Surrogate-model predictions for materials that may not exist (not calculations):

crystal  functional  density ρ [g/cc]
a-Ge–Si–As–Se–S (20 at.% Ge, 8 at.% Si, 39 at.% As, 5 at.% Se and 28 at.% S)  an ML model of a learned potential  3.66
amorphous S81La19 oxynitride with 11% N  an ML model of a learned potential  3.49
a-Si-Ti-O-N (cation ratio Si:Ti = 60:40, N/(N+O) = 0.4)  an ML model of a learned potential  3.26
a-SrAlLaOx (Sr:Al:La = 54:27:19)  an ML model of a learned potential  4.42
amorphous As8Ga19Ge6Se41Te26  an ML model of a learned potential  4.83
a-Si–As–Te–Se (9 at.% Si, 25 at.% As, 36 at.% Te and 30 at.% Se)  an ML model of a learned potential  4.57
a-Ge–Sb–Te–Se (7 at.% Ge, 15 at.% Sb, 17 at.% Te and 61 at.% Se)  an ML model of a learned potential  4.86
a-Si–As–Se (23 at.% Si, 4 at.% As and 73 at.% Se)  an ML model of a learned potential  3.34
a-GaSiTeSeS (atomic ratio Ga:Si:Te:Se:S = 20:10:30:30:10)  an ML model of a learned potential  4.36
a-Ge–Te–Se (26 at.% Ge, 35 at.% Te and 39 at.% Se)  an ML model of a learned potential  4.62
a-Ge–As–Te–Se (21 at.% Ge, 6 at.% As, 55 at.% Te and 18 at.% Se)  an ML model of a learned potential  5.02
a-SiYMgOx (Si:Y:Mg = 63:29:8)  an ML model of a learned potential  3.19
a-Ga-O-N (N/(N+O) = 0.38)  an ML model of a learned potential  4.44
a-YSiSrTaOx (Y:Si:Sr:Ta = 36:26:23:15)  an ML model of a learned potential  4.88
amorphous Pd57Si43 oxide  an ML model of a learned potential  3.37
a-Ge–Sb–Te–Se (10 at.% Ge, 7 at.% Sb, 36 at.% Te and 47 at.% Se)  an ML model of a learned potential  4.90
a-SiTaOx (Si:Ta = 58:42)  an ML model of a learned potential  4.16
a-Al-Te-La-O-N (cation ratio Al:Te:La = 61:34:5, N/(N+O) = 0.15)  an ML model of a learned potential  4.06
amorphous gallium yttrium oxide (Ga0.8Y0.2O1.5)  an ML model of a learned potential  4.46
amorphous As80Ta20 oxide  an ML model of a learned potential  4.37
a-SiYOx (Si:Y = 75:25)  an ML model of a learned potential  2.91
a-Si–As–Se (18 at.% Si, 42 at.% As and 40 at.% Se)  an ML model of a learned potential  3.71
amorphous Si54La46 oxynitride with 28% N  an ML model of a learned potential  4.67
amorphous Ta58Si38Mg4 oxynitride with 33% N  an ML model of a learned potential  5.74
amorphous Mg68Si32 oxynitride with 13% N  an ML model of a learned potential  2.83
a-Ga–Te–S (17 at.% Ga, 58 at.% Te and 25 at.% S)  an ML model of a learned potential  4.95
a-Si–Se (9 at.% Si and 91 at.% Se)  an ML model of a learned potential  3.81
a-Si-Ta-O-N (cation ratio Si:Ta = 61:39, N/(N+O) = 0.12)  an ML model of a learned potential  4.25
a-Ga–Pu–Ge–Te (7 at.% Ga, 4 at.% Pu, 12 at.% Ge and 77 at.% Te)  an ML model of a learned potential  5.43
a-Ga–Ge–S (4 at.% Ga, 18 at.% Ge and 78 at.% S)  an ML model of a learned potential  2.32
amorphous Se91Y9 oxide  an ML model of a learned potential  3.78
amorphous Si44La40Y16 oxide  an ML model of a learned potential  4.61